All results below come from a machine-learned surrogate that estimates what the named method would give; none is a calculation or measurement. Some random noise has been added.

Density functional theory with surrogate r2SCAN puts the relaxed work of separation for a layer of Ag(111) on a substrate of MoB(112) (α-MoB structure) with S at 8.7 atoms per nm² sandwiched between them (remark: not checked against measurements) at 0.4 J/m².
If surrogate HSE06 is used for the Sc-on-Ge substitution with the N_i defect as its nearest neighbour in SiGe, the resulting neutral-state binding energy is 2.1 eV.
The surrogate HSE06 functional places the neutral binding energy (referenced to the two isolated neutral defects, positive if pairing is favoured) for the nearest-neighbour configuration of Br at a site normally held by Se and substitutional H on the Se site in monolayer MoSe2 at 1.0 eV.
In the case of interstitial Ta with the La-on-Si substitution as its nearest neighbour in Si, the binding energy (neutral pair relative to its separate neutral parts, positive if bound) from surrogate HSE06 is 2.4 eV.
The value we adopt for the surrogate r2SCAN work of separation (relaxed separated slabs minus the joined interface, per unit area, with the impurity on its preferred side) of the Cu(001)/Ta-ended aluminium diboride-type TaB2(0001) interface with 7.6e14 O atoms per square centimetre (remark: not checked against measurements) is 1.3 J/m².
According to surrogate r2SCAN, the work of separation (relaxed separated slabs minus the joined interface, per unit area, with the impurity on its preferred side) for wurtzite-type ZnO(10-10) coated with Pd(111), with 9.9e14 atoms/cm² of H at the boundary (remark: not checked against measurements) equals about 0.97 J/m2.
What does surrogate r2SCAN give for the relaxed work of separation (cost per unit area of detaching the film, with the impurity on the more favourable face) of Ru-ended RuSi(111) (caesium chloride structure) coated with CuAu(101), with S at an areal density of 4.9 nm^-2 at the boundary (remark: not checked against measurements)? 0.9 J/m².
Applied to the Pt interstitial and the Te vacancy on neighbouring sites in ZnTe, surrogate HSE06 gives the neutral-pair binding energy (positive when the pair is more stable than its separate neutral parts) as 3.0 eV.
The surrogate HSE06 complex binding energy (sum of the two neutral formation energies minus that of the neutral pair) for a vacancy left by a missing La atom and the Be-on-La substitution side by side in La2O3 (P-3m1) is -0.1 eV.
Note that the surrogate r2SCAN solute segregation energy (energy with the dopant at its preferred interface site less that with it in the semiconductor) for a single Ni interstitial at the boundary between SiGe(001) and a film of Cr3Ge (remark: an idealized interface) is -1.7 eV.
Note on polar orthorhombic HfO2 containing one Te atom in place of a host O atom and N on the O sublattice as nearest neighbours: binding energy (cost of moving the two defects far apart, all species neutral) with surrogate HSE06 is about 1.8 eV.
Note that the surrogate HSE06 neutral-state binding energy for the nearest-neighbour configuration of a single Mg atom replacing Ge and an extra Fe atom between lattice sites in germanium is 1.4 eV.
With exchange and correlation described by surrogate r2SCAN, the interface segregation energy for a single Te atom replacing Si sitting between the Ni2In3 film and the Si(001) surface (remark: an idealized interface) is about -1.6 eV.
Next is Sn(100) in contact with HfC(001) (rock salt structure) across an interface containing N at a coverage of 0.33 ML (remark: this method has passed no lab check, and failed one on pairs that react), where surrogate r2SCAN+rVV10 puts the work of adhesion (energy per area to part the interface into relaxed surfaces, leaving the impurity where the energy is lower) at 1.1 J/m².
